Surrogate-model predictions

Li_Al-As_N in AlN was studied in ML-HSE06 (remark: shallow levels aren't counted), where its transition level above valence band (+3/+2) equals 0.94 eV.

Diffusion of the Cr_Ru-V_Ru complex in Ru was studied in ML-predicted r2SCAN, where its migration barrier equals 2.11 eV.

Within ML-HSE06, Sr_In-Sc_Zn in InGaZnO4 (P2/m) (ordered mixed crystal) (remark: shallow levels aren't counted) is found to have a transition level above valence band (+1/0) of 0.19 eV.

Within surrogate HSE06, As on O's site next to Mg on Ga's site in β-Ga2O3 (C2/m) is found to have a binding energy (positive if they attract) (between neutral defects) of 1.94 eV.

Within ML-estimated HSE06, Sb on Ti's site next to Ta on Ti's site in anatase TiO2 (I41/amd) is found to have a binding energy (positive if they attract) (Sb_Ti(+1) + Ta_Ti(+1) → Sb_Ti–Ta_Ti(+2)) of -0.1 eV.

Hf_Zn-As_Zn in ZnO was studied in ML-HSE06, where its binding energy (positive if they attract) (Fermi level at the conduction band's bottom) equals -0.18 eV.

Ni_i-Cd_Ga in GaN was studied in ML-HSE06, where its binding energy (positive if they attract) (Fermi level at the conduction band's bottom) equals 0.33 eV.

Within estimated HSE06, S hopping between interstitial positions in AlAs (q=+2) is found to have a migration barrier of 1.25 eV.

Cr migration by the interstitial mechanism in SiGe (F-43m) (ordered zinc-blende, charge 0) was studied in estimated HSE06, where its migration barrier equals 0.82 eV.

Within ML-predicted HSE06, O_i-Ca_Si in 4H-SiC (remark: shallow levels aren't counted) is found to have a transition level above valence band (+1/0) of 0.36 eV.

Within ML-HSE06, Li_i-P_O in o-HfO2 (Pca21) (remark: shallow levels aren't counted) is found to have a transition level above valence band (+2/0) of 2.46 eV.

La_Y-F_O in C-type Y2O3 was studied in estimated HSE06, where its binding energy (positive if they attract) (between neutral defects) equals 0.13 eV.

Within ML-estimated HSE06, Sn migration by the interstitial mechanism in ZrSiO4 (I41/amd) (zircon-type, charge +4) is found to have a migration barrier of 1.5 eV.

Fe_Al-Cu_Al in alpha-Al2O3 was studied in ML-estimated HSE06 (remark: shallow levels aren't counted), where its transition level above valence band (+1/0) equals 1.07 eV.

He migration by the interstitial mechanism in Nb (Im-3m) (bcc) was studied in ML-r2SCAN, where its migration barrier equals 0.14 eV.

Pd hopping between interstitial positions in BN (F-43m) (zinc-blende, q=+2) was studied in surrogate r2SCAN, where its migration barrier equals 2.11 eV.

Ca_Zn-Br_Te in ZnTe was studied in ML-estimated HSE06, where its binding energy (positive if they attract) (Br_Te(+1) + Ca_Zn(0) → Br_Te–Ca_Zn(+1)) equals 0.39 eV.

Within ML-predicted HSE06, Ge on Sc's site next to Mo on Sc's site in cubic Sc2O3 (Ia-3) (remark: shallow levels aren't counted) is found to have a transition level above valence band (-2/-3) of 5.5 eV.

Within ML-HSE06, Zn_Si-Al_Si in Si is found to have a binding energy (positive if they attract) (between neutral defects) of 1.17 eV.

Diffusion of the Re_Mg-V_Mg complex in MgO (q=+3) was studied in ML-estimated HSE06, where its migration barrier equals 3.37 eV.

Within estimated r2SCAN, vanadium hopping between interstitial positions in ZrO2 (P21/c) (monoclinic, q=+2) is found to have a migration barrier of 2.7 eV.

Within ML-HSE06, Ga_Zr-As_Hf in HfZrO4 (Pc) (ordered mixed crystal) is found to have a binding energy (positive if they attract) (As_Hf(-3) + Ga_Zr(-1) → As_Hf–Ga_Zr(-4)) of -0.02 eV.

Within ML-estimated HSE06, Zr_Ge-Co_Ge in Ge is found to have a binding energy (positive if they attract) (Co_Ge(-1) + Zr_Ge(0) → Co_Ge–Zr_Ge(-1)) of 0.29 eV.

Fe_i-P_Si in alpha-quartz SiO2 was studied in ML-predicted HSE06 (remark: shallow levels aren't counted), where its transition level above valence band (+3/+2) equals 0.49 eV.